Estimated by a model fitted to DFT

compound, symmetry, case, method, remark, result
monoclinic Ga2O3, -, "extra, interstitial N atom beside Cl in place of one O atom", estimated HSE06, shallow levels aren't counted, transition level below conduction band (+3/+2) 3.44 eV
bulk 2H-WSe2, -, 1NN complex of interstitial H with an extra Cr atom between lattice sites, estimated HSE06, shallow levels aren't counted, transition level below conduction band (+1/0) 0.21 eV
silicon, -, B on Si's site next to Ga on Si's site, ML-predicted HSE06, shallow levels aren't counted, energy of the 0/-1 transition below the conduction band bottom 0.93 eV
4H-SiC, -, vanadium replacing Si next to Au replacing Si, surrogate HSE06, shallow levels aren't counted, (2-/-) thermodynamic transition level below the conduction band edge 1.19 eV
zinc-blende GaSb, -, Cl occupying one Sb site in the first coordination shell of the Se-on-Sb substitution, ML-HSE06, shallow levels aren't counted, ε(+1/-1) measured down from the conduction band edge 0.03 eV
bixbyite In2O3, Ia-3, Ca_In substitution next to an oxygen atom at an interstitial site, estimated HSE06, shallow levels aren't counted, depth of the +1/0 level below the CBM 1.36 eV
germanium, -, P on Ge's site next to interstitial Fe, ML-HSE06, shallow levels aren't counted, +2/+1 level below the conduction band minimum 0.61 eV
orthorhombic Si2N2O, -, first-neighbour pair formed by Be occupying one Si site and Be substituting for Si, ML-estimated HSE06, shallow levels aren't counted, 0/-1 transition level relative to the CBM (downward) 5.29 eV
quartz-type GeO2, -, Cu_Ge-Na_Ge pair, estimated HSE06, shallow levels aren't counted, -2/-3 thermodynamic level below the CBM 1.53 eV
wurtzite AlN, -, single Lu atom replacing Al as a nearest neighbour of one N atom in an interstitial position, ML-estimated HSE06, shallow levels aren't counted, transition level below conduction band (+3/+2) 5.54 eV
"crystalline InGaZnO4, with Ga and Zn ordered in rows", -, Be at a site normally held by Zn paired with W substituting for In at nearest-neighbour distance, surrogate HSE06, shallow levels aren't counted, +2/+1 thermodynamic level below the CBM 0.31 eV
hafnon (HfSiO4), -, Na substituting for Hf adjacent to a single C interstitial, ML-HSE06, shallow levels aren't counted, energy of the +3/+1 transition below the conduction band bottom 6.11 eV
"zircon, ZrSiO4", -, W substituting for Zr paired with a V_Zr vacancy, ML-HSE06, shallow levels aren't counted, CBM-referenced depth of ε(0/-2) 5.01 eV
hexagonal GaN, -, N on Ga's site next to Sn on Ga's site, ML-predicted HSE06, shallow levels aren't counted, +3/+2 transition level relative to the CBM (downward) 3.01 eV
wurtzite ZnO, -, complex of aluminum in place of one zinc atom and a Sb_Zn substitution, surrogate HSE06, shallow levels aren't counted, +3/+2 transition level relative to the CBM (downward) 1.28 eV
β-Si3N4, P63/m, vacant Si site and Ca substituting for Si side by side, ML-predicted HSE06, shallow levels aren't counted, transition level below conduction band (-2/-3) 3.11 eV